# Surrogate-model predictions

Formula  Symmetry  Case  Method  Remark  Result
TiSi2 (010) [Cmcm] deposited on KAgO (101) [I4/mmm], lattice match 2  -  -  ML-r2SCAN+rVV10  this method failed a lab check  interface separation energy 1.56 J/m²
LiBeN  P21/c  Al on the Be site (Al_Be)  ML-r2SCAN with HSE06 band edges  further charges may be stable  (+1/0) level relative to the valence band maximum 2.94 eV